Machine-learning estimates, not calculations

Q: What does ML-r²SCAN+rVV10 give for Mn2Au (110) on top of NbAu2 (10-10)?
A: The work of separation per unit area is 3.48 J m-2.